Estimates, from a fitted model

Table. ML-estimated heat conductivity [W/(m K)].
In₀.₇Ga₀.₃Sb 6.1
PrAgSeO 1.65
Ca₅P₂.₇Sb₀.₃O₁₂F 1.86
NbCu₃Se₀.₀₅S₃.₉₅ (space group P4̄3m, No. 215) 3.90
Al₂Eu₄Si₂TeO₁₀ 3.24
Mg₃Te₂Br₂ 1.50
Cr₀.₁GdO₈RbW₁.₉ 2.61
SnMgP₂ 7.8
palladium tetrachloride (PdCl₄) 3.26
B₂CrS₄ 5.7
PbFe₂V₂O₈ 2.19
ZnB₂Se₄ (space group Pnma, No. 62) 5.4
Be2Nb3H19 11.8
BaLi2SiS4 1.95
RbY0.27Dy0.73F4 1.76
RbClO (space group Pmmn) 0.83
Ga₂Zr₂S₇ 1.77
Ca₁.₀₀₄Mg₀.₉₈₂Fe₀.₀₀₉₉Co₀.₀₀₁₁Mn₀.₀₀₃C₂O₆ 5.6
ordered SnSe₀.₅S₀.₅ 1.18
Ce0.89Ti0.11O2 6.7
BiCuOCl₂ 0.79
Ag₉GaS₆ 0.291
WGd₈O₁₅ 2.35
LiCs₂BrCl₂ 0.51
Cd₀.₅₈Sr₀.₄₂Cl₂ 0.92
RuBr₂O (space group Immm, No. 71) 3.13
CuO0.94S0.06 3.07
RbPSe₂ 1.05
KDyW₂O₈ 2.89
Ag₉AsS₆ 0.235
Sc₁.₁₈Yb₀.₈₂Si₂O₇ 5.1
CdLaBr₅ 0.58